Estimated by a model fitted to DFT

Mo3B2 (110) on SrS (100) by ML-r2SCAN+rVV10 (remark: this method failed a lab check: work of separation) => work of separation 1.2 J m-2